Estimated by a model fitted to DFT

α-quartz silicon(IV) oxide, C–Be complex (C_Si–Be_Si) | ML-predicted DFT-HSE06 | pairing energy (positive if bound) for (Be_Si–C_Si)⁺ from Be_Si⁰ + C_Si⁺: 1.35 eV
c-boron monoarsenide, Te–Ca complex (Te_As–Ca_B) | ML-predicted DFT-HSE06 (remark: shallow levels aren't counted) | transition level ε(+/0) measured from the VBM: 0.19 eV
GeO2 (P42/mnm), Fe migration by the interstitial mechanism, rutile, charge +1 | ML-predicted DFT-r2SCAN | migration barrier: 0.47 eV
diamond (carbon), Si–Se complex (Si_C–Se_C) | ML-estimated DFT-HSE06 (remark: shallow levels aren't counted) | transition level ε(+/0) measured from the VBM: 3.26 eV
SiC (P63mc), Bi migration by the vacancy mechanism, 4H, on C's site, paired with a vacancy of C, charge +2 | ML-estimated DFT-r2SCAN | migration barrier: 6.04 eV
m-zirconium(IV) oxide, Sn–P complex (Sn_Zr–P_Zr) | surrogate DFT-HSE06 (remark: shallow levels aren't counted) | transition level ε(2+/+) measured from the VBM: 0.47 eV
monoclinic HfO2 (P21/c), K on Hf's site next to Zr on Hf's site | ML-DFT-HSE06 | pairing energy (positive if bound) for neutral pair from neutral constituents: 0.02 eV
α-Al2O3 (R-3c), In on Al's site next to interstitial Cr | ML-predicted DFT-HSE06 | pairing energy (positive if bound) for neutral pair from neutral constituents: 0.42 eV